At the ML-r2SCAN level, orthorhombic Si8MgSb2 in Immm, orthorhombic shows an imaginary part of the dielectric constant due to interband transitions at 2 eV of 13.1.

At the ML-r2SCAN level, monoclinic AlCr2Cu5GePt6 in Cm, monoclinic shows an E(lowest non-FM order) − E(FM) of -124 meV per magnetic atom.

At the ML-r²SCAN+rVV10 with HSE06 band edges level, a substitutional vanadium impurity at the As site in tetragonal MgCdGe2As4 in I-4, tetragonal (defect formation energy minimized over growth conditions) (remark: further charges may be stable) shows a formation energy in the -1 charge state with the Fermi level at the valence band maximum of 2.99 eV.

At the ML-r²SCAN+rVV10 level, melt-quenched amorphous BiAlTiOx (Bi:Al:Ti = 61:26:13) (remark: a learned potential made the glass) shows an average distance between bonded atoms of 2.130 Å.

According to ML-r²SCAN with HSE06 band edges, F on Te's site in Ag2In2SeTe3 in C2 (in the growth that favours it most) (remark: further charges may be stable) has a formation energy in the -1 charge state with the Fermi level at the valence band maximum of 2.43 eV.

According to ML-r2SCAN, Ca3Pd2Ag2 in C2/m has a dielectric loss factor ε″ at 633 nm wavelength of 9.0.

According to ML-r2SCAN, tetragonal Mn5Sr3 in I4/m, tetragonal has a color coordinate L* of 74.3.

At the ML-r2SCAN level, triclinic Ca2Au4MgGe3 in P-1, triclinic shows an imaginary part of the dielectric constant due to interband transitions at 3 eV of 11.8.